Predictions of a model fitted to DFT for materials that may not exist (not first-principles results).

Within ML-r2SCAN with hybrid band edges, the interface between a-Ge0.9Mg0.1O1.42Sc0.35 and GaN (remark: a learned potential made the glass; this method failed a lab check) is found to have a conduction band offset (Ge0.9Mg0.1O1.42Sc0.35 relative to GaN) of 1.11 eV.
Within ML-r2SCAN with hybrid band edges, amorphous In0.8Mg0.2O1.4 on 4H-SiC (remark: a learned potential made the glass; this method failed a lab check) is found to have a conduction band offset (In0.8Mg0.2O1.4 relative to 4H-SiC) of -1.85 eV.
Within ML-r2SCAN with hybrid band edges, the interface between a-La0.9Mg0.1O1.45 and 4H-SiC (remark: a learned potential made the glass; this method failed a lab check) is found to have a conduction band offset (La0.9Mg0.1O1.45 relative to 4H-SiC) of 0.14 eV.
Within ML-r2SCAN with hybrid band edges, the interface between a-InScO3 and SiGe (remark: a learned potential made the glass; this method failed a lab check) is found to have a conduction band offset (InScO3 relative to SiGe) of 0.14 eV.
the interface between a-Mg0.5Si0.5O1.29N0.14 and SiGe3 was studied in ML-r2SCAN with hybrid band edges (remark: a learned potential made the glass; this method failed a lab check), where its conduction band offset (Mg0.5Si0.5O1.29N0.14 relative to SiGe3) equals 2.93 eV.
the interface between a-Y0.5Si0.5O1.27N0.32 and GaN was studied in ML-r2SCAN with hybrid band edges (remark: a learned potential made the glass; this method failed a lab check), where its conduction band offset (Y0.5Si0.5O1.27N0.32 relative to GaN) equals 2.31 eV.
Within ML-r2SCAN with hybrid band edges, amorphous Pr2O3 on 3C-SiC (remark: a learned potential made the glass; this method failed a lab check; 4f levels left out) is found to have a conduction band offset (Pr2O3 relative to 3C-SiC) of 2.55 eV.
Within ML-r2SCAN with hybrid band edges, the interface between a-SiTmO3 and GaN (remark: a learned potential made the glass; this method failed a lab check; 4f levels left out) is found to have a conduction band offset (SiTmO3 relative to GaN) of 2.75 eV.